Neither calculated nor measured, every value below is a machine-learned model's estimate of what the named method would find. Some random noise has been added.

Next is a hydrogen-on-sulfur substitution next to a niobium interstitial in tungstenite (WS₂) (P6₃/mmc), where ML-predicted HSE06 hybrid DFT puts the binding energy Eb (neutral pair from neutral constituents, energy cost of separating the pair) at about 2.2 eV.
Turning to interstitial Ag at the plane of contact between NbPt$_{2}$ (relaxed from COD 1523673) and Si(111) (remark: an idealized interface), the ML-predicted r2SCAN meta-GGA best-site segregation energy amounts to -2.1 eV.
Entry for the Pd interstitial at an interface site in the NiAs$_{2}$/Si(001) stack (remark: an idealized interface): ML-predicted r2SCAN meta-GGA energy of segregation (dopant at the optimal interface site minus dopant in the semiconductor) = -1.27 eV.
The table lists the ML-predicted HSE06 hybrid DFT binding energy (positive if they attract) (between neutral defects) for the sulfur-ruthenium pair (Sᵢ–Ruᵢ) in Si as about 0.41 eV.
Question: For the Ir(111)/Al-terminated 312 MAX-structured Ti$_{3}$AlC$_{2}$(0001) stack with C at a coverage of 0.89 ML between the layers (remark: this method has passed no lab check, and failed one on pairs that react), what is the relaxed adhesion energy (work per area to split the interface, minimized over which surface keeps the impurity) in ML-predicted r2SCAN+rVV10? Answer: 1.67 J m-2.
In the ML-predicted r2SCAN meta-GGA description of a single Co interstitial at the buried interface of CuTe-covered Si(110) (remark: an idealized interface), the interface segregation energy (referenced to the dopant inside the semiconductor, negative if the best interface site attracts it) is about -1.1 eV.
Density functional theory with ML-predicted r2SCAN meta-GGA puts the work of separation (relaxed separated slabs minus the joined interface, per unit area, with the impurity on its preferred side) for Pd(001) in contact with fluorite-structured PbF$_{2}$(111) across an interface containing a sheet density of 4.4e14 H atoms per cm² (remark: not checked against measurements) at about 0.5 J m-2.
Using ML-predicted HSE06 hybrid DFT, we find that the binding energy (drop in energy from two distant neutral defects to one neutral pair) for a pair of adjacent defects in 1L MoTe$_{2}$ comprising a vacant Mo site and the O-on-Mo substitution is 0.7 eV.
The trap binding energy (last interstitial only, all species neutral, positive if trapped) that ML-predicted HSE06 hybrid DFT assigns to diamond cubic Si (Fd-3m) containing an extra Zn atom between lattice sites attached to the dopant-decorated vacancy SV is 4.7 eV.
With the ML-predicted HSE06 hybrid DFT functional, the binding energy (positive if they attract) (between neutral defects) for a complex of interstitial Hf and interstitial B (Hf(i)–B(i)) in C (Fd-3m, cubic) works out to about 4.26 eV.
The interfacial work of separation (both surfaces relaxed, impurity retained by the one that binds it more strongly) obtained with ML-predicted r2SCAN+rVV10 for an overlayer of TiN(001) on C-terminated ζ-Fe2N-structured W$_{2}$C(110) with 1/3 ML of F at the buried interface (remark: this method has passed no lab check, and failed one on pairs that react) is 1.3 J m-2.
